Estimated by a model fitted to DFT

Formula & Theory & Work of separation [J/m²] \\
\hline
rhombohedral Th$_{3}$N$_{4}$(01$\bar{1}$5) on a hexagonal CaIn$_{2}$P$_{2}$(0001) substrate & ML-estimated r²SCAN+rVV10 & 1.5 \\